{"formula": "CuLaGe", "sg": "P63/mmc", "xc": "ML-DFT-r2SCAN", "CIELAB lightness": 70}
{"formula": "Ag8Zn3Y3", "sg": "Immm", "xc": "ML-DFT-r2SCAN", "CIELAB lightness": 87}
{"formula": "ZnAg3Sr2Ge4", "sg": "P-4m2", "xc": "ML-r2SCAN+rVV10", "CIELAB lightness": 71}
{"formula": "Au16Ag7NiBa48", "sg": "P42/n", "xc": "ML-r2SCAN+rVV10", "CIELAB lightness": 82}
{"formula": "Al2Ir2Co3Sc", "sg": "P-4m2", "xc": "ML-DFT-r2SCAN", "CIELAB lightness": 78}
{"formula": "Zr13Ta18H2C26", "sg": "P-3m1", "xc": "ML-DFT-r2SCAN", "CIELAB lightness": 74}
{"formula": "Y8CTe4S3", "sg": "R-3m", "xc": "ML-DFT-r2SCAN", "CIELAB lightness": 63}
{"formula": "Ga8Pd4Ba", "sg": "I4/mmm", "xc": "ML-DFT-r2SCAN", "CIELAB lightness": 82}
{"formula": "AlNiSc4", "sg": "P4/mcc", "xc": "ML-DFT-r2SCAN", "CIELAB lightness": 76}
{"formula": "Cu9Zn2Ca", "sg": "R-3m", "xc": "ML-DFT-r2SCAN", "CIELAB lightness": 86}
{"formula": "Ga2Au3Ca2", "sg": "P3m1", "xc": "ML-DFT-r2SCAN", "CIELAB lightness": 80}
{"formula": "Cr2IrPt", "sg": "P-3m1", "xc": "ML-DFT-r2SCAN", "CIELAB lightness": 81}